These calculated values have been blurred a little, so none is exact.

In approximate HSE06, the ΔE$_m$ for migration in the (0 0 1) plane associated with diffusion of Ga-site Be via Ga vacancies in GaN (-4 charge state) (remark: The guest and the vacancy have formal charges of one sign, so they may repel, and be kept together only by the definition) is 1.9 eV.
With the approximate r2SCAN functional, the E(0/2+) - E$_{VBM}$ for an As–P defect pair ($\mathrm{As_{Si}}$–$\mathrm{P_{Si}}$) in low quartz (SiO$_2$) (remark: the host may rearrange around As_Si–P_Si(0)) works out to 2.0 eV.
Question: For diffusion of O-site F via O vacancies in cubic Sc$_2$O$_3$ (No. 206, bixbyite, +3 charge state) (remark: The guest and the vacancy have formal charges of one sign, so they may repel, and be kept together only by the definition), what is the energy of the highest saddle point for an impurity jump in approximate r2SCAN? Answer: about 0.56 eV.
What does approximate HSE06 give for the metastable E(3+/4+) - E$_{VBM}$ of a C–vacancy defect pair ($\mathrm{C_{O}}$–$\mathrm{V_{O}}$) in sapphire (Al$_2$O$_3$) (remark: C_O–v_O(+4) may not be converged)? about 2.23 eV.
The approximate HSE06 result for the pair binding energy for neutral defects (isolated defects minus complex) of a divacancy (V2) ($\mathrm{V_{Si}}$–$\mathrm{V_{Si}}$) in Si is about 3.0 eV.
With exchange and correlation described by approximate r2SCAN, the pair binding energy for $\mathrm{Mg_{Cu}}^{1+}$ + $\mathrm{Mg_{Cu}}^{1+}$ ⇌ ($\mathrm{Mg_{Cu}}$–$\mathrm{Mg_{Cu}}$)$^{2+}$ (isolated defects minus complex) for a Mg–Mg defect pair ($\mathrm{Mg_{Cu}}$–$\mathrm{Mg_{Cu}}$) in cuprite (Cu$_2$O) is -0.32 eV.
Estimated barrier height for holes going from Mo$_{0.75}$W$_{0.25}$S$_2$ to MoSeTe for a vertical MoSeTe/Mo$_{0.75}$W$_{0.25}$S$_2$ heterostructure of monolayers (remark: this method failed a lab check: barrier for holes) (approximate r2SCAN+rVV10 with HSE06 band edges): -1.15 eV.
This section concerns Hg0.4375Mg0.5625Se/Hg0.625Mg0.375Se on InP(001), whose barrier height for holes going from Hg$_{0.4375}$Mg$_{0.5625}$Se to Hg$_{0.625}$Mg$_{0.375}$Se in approximate HSE06 + spin-orbit coupling is -0.2 eV.
Question: For Mg migration by the vacancy mechanism in Ag (Fm-3m, fcc, on Ag's site, paired with a vacancy of Ag), what is the vacancy formation energy (VFE) in approximate r2SCAN? Answer: about 1.31 eV.
The segregation energy from bulk GaAs for the Be-on-Al or Be-on-Ga substitutional defect at the interface of Al$_{0.25}$Ga$_{0.75}$As on (001) GaAs (1.56×10¹⁴/cm²), according to approximate r2SCAN, is about 0.0 eV.
